CaZr2B24H24F2 in R3m was studied in ML-r2SCAN and HSE06, where its reflectance below the gap equals 0.094.
Within ML-r2SCAN with spin–orbit coupling, Sr3SnH2 in Cmcm is found to have a r2SCAN gap with the coupling of 0.36 eV.